1. VFe5Mn6 (space group Cmmm, no. 65): ML-r2SCAN meta-GGA μ_0M_s 1.857 T